Within ML-DFT-PBEsol, GaSn₃ [P4₂/mnm] is found to have a G of 15.3 GPa.
Ni4RhGa2 [R3m] was studied in ML-DFT-r2SCAN, where its G equals 74 GPa.
CaCo2O4 [Fd-3m] was studied in ML-DFT-r2SCAN, where its G equals 51 GPa.
La₃Zn₄Al₂ [C2/m] was studied in ML-DFT-r2SCAN, where its G equals 33.8 GPa.
Within ML-r²SCAN+rVV10, Zr₂Ga₂Fe₃Ni [Cm] is found to have a G of 67 GPa.
Within ML-DFT-r2SCAN, Nb₂HfN₃ [I4/mmm] is found to have a G of 157 GPa.
MgMoRuPt [Pmmm] was studied in ML-DFT-r2SCAN, where its G equals 101 GPa.
Within ML-DFT-r2SCAN, La3NiGa5 [P63/m] is found to have a G of 37.1 GPa.
Within ML-r²SCAN+rVV10, Y₃AlGe₃Se₇S₆ [Cm] is found to have a G of 14.1 GPa.
K₃Cu(TaN)₄ [R3c] was studied in ML-DFT-r2SCAN, where its G equals 31.5 GPa.
Within ML-DFT-r2SCAN, Nb14TaIn [P4/mmm] is found to have a G of 37.4 GPa.
MgMnW₃N₅ [P3m1] was studied in ML-DFT-r2SCAN, where its G equals 164 GPa.